ML estimates for materials that may not exist (not simulated directly).

We ran ML-r2SCAN with hybrid band edges, after melting in r2SCAN on amorphous Ga0.9Si0.1S1.55 on GaAs (remark: this method failed a lab check) and found that its electron barrier is 1.26 eV.
When the SnGe2/AlN(10-10) contact is calculated with ML-r²SCAN, the interface energy is 2.08 J/m².
When tetragonal Sr5Ge2Po2 (I422, tetragonal) is calculated with ML-r²SCAN, the hole mass is 0.88 m_e.
When a (10-17)-oriented surface of rhombohedral TiZn3 (R-3m, rhombohedral) is calculated with ML-r²SCAN, the work function is 4.19 eV.
We ran ML-r2SCAN+rVV10 on orthorhombic K2NaIn3Te6 (Fmmm, orthorhombic) and found that its formation energy is -0.79 eV per atom.
We ran ML-r2SCAN+rVV10 with HSE06 band edges on Fd-3m LaRu2(100) on Cm ScAl3N4(010) [wurtzite (11-20)] (remark: this method failed a lab check) and found that its electron barrier is 2.45 eV.
We ran ML-r2SCAN+rVV10 on amorphous zirconium strontium oxynitride (Sr/(Zr+Sr) = 0.16, N/(N+O) = 0.2) (remark: a learned potential made the glass) and found that its Young's modulus is 122 GPa.
When tetragonal NbAs(101)/tetragonal BaTiO3(100) is calculated with ML-r2SCAN+rVV10 (remark: this method failed a lab check), the work of separation is 1.58 J/m².
When rhombohedral La2CdCoO6 (R-3, rhombohedral) is calculated with ML-r2SCAN+U (remark: without LO-TO splitting), the highest zone-center phonon is 639 cm⁻¹.
We ran ML-r²SCAN on CaMg5Pt6 (Cmmm) and found that its shear modulus is 55 GPa.
We ran ML-r²SCAN on amorphous Si0.61Al0.3Ta0.09O1.9 (remark: a learned potential made the glass) and found that its static dielectric constant is 5.26.
We ran ML-r²SCAN on a (010)-oriented surface of orthorhombic NaGdMo2O8 (Pbcn, orthorhombic) and found that its ionization energy is 7.41 eV.
When amorphous P0.78Si0.09S0.09Ga0.04 is calculated with ML-r2SCAN+rVV10 (remark: a learned potential made the glass), the Young's modulus is 36.0 GPa.
When vacancy-mediated zirconium self-diffusion in cubic ZrFe2SnO7 (F-43m, cubic) (ion charge: 2, path: the easiest) is calculated with ML-HSE06 on a learned potential's paths, the migration barrier is 2.74 eV.
When a (110)-oriented surface of monoclinic MnCr2N3 (C2/m, monoclinic) is calculated with ML-PBEsol, the work function is 4.38 eV.
When a-Al2O3 with a PdV metal gate, with 2 interfacial O atoms per nm² is calculated with ML-r²SCAN (remark: a learned potential made the glass), the unrelaxed work of separation is 1.99 J/m².
We ran ML-r²SCAN on the (110) surface of PaCd (Pm-3m) and found that its surface energy is 1.20 J/m².
When cubic SrF2(110)/rhombohedral NaYS2(10-14), lattice match 2 is calculated with ML-r2SCAN+rVV10 (remark: this method failed a lab check), the work of separation is 0.78 J/m².
When the cubic CoSi2(111)/grossite CaAl4O7(11-1) contact is calculated with ML-r2SCAN+rVV10 with HSE06 band edges (remark: this method failed a lab check), the electron barrier is 2.07 eV.
We ran ML-r2SCAN with HSE06's shift on amorphous Mg0.81Si0.19O1.19 (remark: a learned potential made the glass; this method failed a lab check) and found that its predicted Tauc gap is 4.83 eV.
When skutterudite IrAs3(100) covered by SnSe(100) (Pnma), lattice match 2 is calculated with ML-r2SCAN+rVV10 with HSE06 band edges, the valence offset (film less substrate) is -0.85 eV.
We ran ML-r2SCAN, quasi-harmonic to first order on cubic LiVRuSi (F-43m, cubic) and found that its mean linear thermal expansion at 300 K by r2SCAN is 7.6 10⁻⁶/K.
When the AuPb2/Si(100) contact, with interfacial Mg is calculated with ML-r2SCAN with HSE06 band edges (remark: this method failed a lab check), the electron barrier is 0.58 eV.
We ran ML-HSE06 on a substitutional fluorine impurity at the sulfur site in monoclinic ZrS3 (P21/m, monoclinic) (remark: further charges may be stable) and found that its transition level above valence band (+1/0) is 1.91 eV.